Task: estimate the ML-r2SCAN and r2SCAN+rVV10 result for TlNpH2Br8 (P-1).
Answer: εs 8.1

Task: estimate the ML-r2SCAN+rVV10 with HSE06 band edges result for a BiTaO4 (010)/CaTiO3 (100) heterostructure.
Answer: VBM of BiTaO4 relative to CaTiO3 0.80 eV

Q: What does ML-r²SCAN give for MgMn2Zn6Ir3Pt12 (Pmmm)?
A: The ωp is 3.65 eV.

Task: estimate the ML-HSE06, on the structure from r2SCAN result for ZrNb3O6 (R-3).
Answer: HSE06 electronic dielectric constant 5.86